{"formula": "interface of ZnSeTe (Te fraction 0.0625) with InP, strained to InP (001)", "xc": "ML-HSE06 with spin–orbit coupling", "remark": "this method failed a lab check", "conduction band offset (InP relative to ZnSe0.9375Te0.0625) [eV]": -0.30}
{"formula": "Y6Hf5Sn2P4N4", "sg": "P4/n", "xc": "ML-DFT-r2SCAN", "enthalpy of formation [eV atom⁻¹]": -1.49}
{"formula": "amorphous SiO2–Y2O3–Al2O3 (72.6 mol% SiO2, 19.1 mol% Y2O3, 8.3 mol% Al2O3)", "xc": "ML-DFT-r2SCAN", "remark": "a learned potential made the glass", "estimated band gap including tail states [eV]": 4.69}
{"formula": "Ba3Zr2TiN6", "sg": "R-3m", "xc": "ML-DFT-r2SCAN", "enthalpy of formation [eV atom⁻¹]": -1.38}